Estimates, from a fitted model

Columns: ML-estimated enthalpy of formation ΔH_f [eV/atom]; ML-estimated temperature of fusion [K]; ML-estimated volume per atom [Å³]
Pr2GeNi9 is -0.35, 1529, 14.22
Li7Si2 is -0.25, 990, 15.97
Na2Zn3I8 is -0.96, 598, 37.8
CrK3N3 is -0.44, 973, 18.99
V4Zr3 is -0.04, 1589, 17.84
PdIr is 0.07, 2052, 14.26
Ni2C is 0.07, 1393, 9.23
NaRbO is -1.31, 960, 18.82
PtBr2 is -0.32, 677, 27.1
MoMgS4 is -0.84, 1099, 22.8
Au3Sc5 is -0.72, 1695, 20.6
HfSe8 is -0.50, 837, 26.1
NCl8 is 0.03, 222, 25.8
Mn3La is -0.08, 1314, 19.02
GeC2N4 is 0.21, 715, 16.71
MgYb3 is -0.11, 937, 35.5
Ti0.9Zr0.1H1.5 is -0.48, 1426, 8.44
MnZr2N3 is -1.46, 2267, 11.34
cubic In0.4Y0.6N0.99O0.006 (Fm-3m) is -1.18, 1958, 13.73
Be3P2 is -0.49, 1981, 12.79
Ni2PrO4 is -2.11, 1812, 11.38
H4SrO2Se is -1.37, 753, 12.52
CaB3 is -0.43, 2420, 11.72
W4Ta7 is -0.07, 3174, 17.18